RbClO3 (rubidium chlorate) (R3m, no. 160) by ML-r²SCAN (remark: without LO-TO splitting) => highest phonon wavenumber at q = 0 (without LO–TO splitting) 957 1/cm
Ca3In2Ga2Sb4 (Fmm2, no. 42) by ML-r2SCAN+rVV10 (remark: without LO-TO splitting) => highest phonon wavenumber at q = 0 (without LO–TO splitting) 225 1/cm
Ba2CuReN4 (P2_1/m, no. 11) by ML-r2SCANh (remark: without LO-TO splitting) => highest phonon wavenumber at q = 0 (without LO–TO splitting) 992 1/cm
Ba2GaScO5 (Cmc21) by ML-r²SCAN (remark: without LO-TO splitting) => highest phonon wavenumber at q = 0 (without LO–TO splitting) 669 1/cm
Mg2ZrO4 (P-4m2, no. 115) by ML-r²SCAN (remark: without LO-TO splitting) => highest phonon wavenumber at q = 0 (without LO–TO splitting) 694 1/cm
La2Te18As17 (I4/mmm, no. 139) by ML-r2SCAN+rVV10 (remark: without LO-TO splitting) => highest phonon wavenumber at q = 0 (without LO–TO splitting) 196 1/cm
KCaF3 (potassium calcium fluoride) (P2/c, no. 13) by ML-r²SCAN (remark: without LO-TO splitting) => highest phonon wavenumber at q = 0 (without LO–TO splitting) 434 1/cm
Nd2TiO5 (Pmn21) by ML-GGA-PBEsol (remark: without LO-TO splitting) => highest phonon wavenumber at q = 0 (without LO–TO splitting) 803 1/cm
Ca3Sn2O7 (I-4, no. 82) by ML-r2SCANh (remark: without LO-TO splitting) => highest phonon wavenumber at q = 0 (without LO–TO splitting) 716 1/cm
Fr2TlF3 (Cmcm, no. 63) by ML-r²SCAN (remark: without LO-TO splitting) => highest phonon wavenumber at q = 0 (without LO–TO splitting) 298 1/cm
MgSc2SiN4 (I-42m, no. 121) by ML-r²SCAN (remark: without LO-TO splitting) => highest phonon wavenumber at q = 0 (without LO–TO splitting) 803 1/cm
Nd2Pd2O7 (P6_3/m, no. 176) by ML-r²SCAN (remark: without LO-TO splitting) => highest phonon wavenumber at q = 0 (without LO–TO splitting) 649 1/cm
Na2PdO3 (C2/m) by ML-r²SCAN (remark: without LO-TO splitting) => highest phonon wavenumber at q = 0 (without LO–TO splitting) 554 1/cm
NaGa2O4 (Amm2, no. 38) by ML-r²SCAN (remark: without LO-TO splitting) => highest phonon wavenumber at q = 0 (without LO–TO splitting) 886 1/cm
Ca(SbLaN)2·2H2O (Pnma, no. 62) by ML-r2SCAN+rVV10 (remark: without LO-TO splitting) => highest phonon wavenumber at q = 0 (without LO–TO splitting) 3033 1/cm
Sb2SeO7 (Pmn2_1, no. 31) by ML-r2SCAN+D4 (remark: without LO-TO splitting) => highest phonon wavenumber at q = 0 (without LO–TO splitting) 901 1/cm